At the ML-r2SCAN+rVV10 level, Ta$_{3}$InCdHgTl$_{2}$O$_{14}$ (space group P-1) shows a bulk modulus of 168 GPa.
At the ML-r2SCAN+U level, the Ni_Mn + Mn_Ni antisite pair in Ni$_{2}$FeMn$_{3}$O$_{8}$ (space group R3m) (charge: 0) shows an energy to exchange two nearby atoms of -0.06 eV.
At the ML model of a dielectric-dependent hybrid+SOC level, the junction between β-Al$_{0.25}$In$_{0.25}$Ga$_{1.5}$O$_{3}$ and β-AlIn$_{x}$Ga$_{1-x}$O$_{3}$ (x = 0.25) on a (−201) β-Ga$_{2}$O$_{3}$ substrate (remark: this method failed a lab check) shows a hole barrier from the first layer into the second of 0.18 eV.
According to ML-r2SCAN+rVV10, Np$_{3}$Ca$_{3}$Li$_{3}$Te$_{9}$Se (space group C2/c) has an estimated band gap of 0.88 eV.
According to ML-r2SCAN+rVV10, Mg$_{3}$Se$_{2}$S (space group P-3m1) has a shear modulus of 50 GPa.
At the ML-r2SCAN+D4 level, the (0001) surface of Bi$_{4}$As$_{2}$Se$_{3}$ (space group P-3m1) shows an ionization potential of 5.91 eV.
According to ML-GGA-PBEsol, Sn$_{10}$Au$_{8}$OsBa$_{8}$ (space group I-4m2) has a formation energy of -0.59 eV/atom.
At the ML model of a learned potential level, amorphous Ge11As17Te72 shows a density of 5.40 g/cm³.
According to ML-r2SCAN+U, the (10-14) surface of Al2TeO6 (space group R3m) has a surface energy of 1.62 J/m2.
According to ML-r²SCAN, Mn$_{2}$Fe$_{3}$Te$_{24}$Pt (space group P4/mmm) has a plasma frequency of 2.35 eV.
According to ML-r2SCAN+rVV10, Zr$_{2}$CAs (space group P6$_{3}$/mmc) has a bulk modulus of 170 GPa.
According to ML-r2SCAN+rVV10, AcPr$_{7}$O$_{8}$Te$_{2}$Se$_{2}$ (space group Amm2) (remark: 4f levels left out) has an estimated band gap of 2.21 eV.
At the ML-HSE level, GaMgIO$_{6}$ (space group P6$_{3}$/mmc) shows an estimated band gap of 3.97 eV.
At the ML-r2SCAN+rVV10 level, Fm-3m Pt(111) on Pm-3m MgPd(110), fit 4 (remark: this method failed a lab check) shows a work of separation of 3.54 J/m².
At the ML-r2SCAN+rVV10 level, rhombohedral Sb$_{2}$Te$_{3}$ (0001)/cubic Rh$_{2}$P (110) (remark: this method failed a lab check) shows a work of separation of 1.29 J/m².
At the ML-r2SCAN+U and HSE06 level, Cs2NaFeF6 (space group Fm-3m) shows an electronic permittivity of 2.28.